# Estimates from a network trained on simulations (not simulated directly)

When SrAu2F8 (P-1, triclinic) is calculated with ML-r2SCAN+rVV10, the electron effective mass is 5 m_e. When Na2CaP4O12 (P21, monoclinic) is calculated with ML-DFT-r2SCAN, the electron effective mass is 0.5 m_e. We ran ML-DFT-r2SCAN on NaGdW2O8 (Cc, monoclinic) and found that its electron effective mass is 5 m_e. We ran ML-r2SCAN+rVV10 on InRuCl6 (C2/m) and found that its electron effective mass is 13 m_e.